{"compound": "orthorhombic Sb2 Y3 Zn3", "space_group": "Cmcm", "method": "ML-r²SCAN", "Fermi-level DOS including spin-orbit effects [per eV per atom]": 0.429}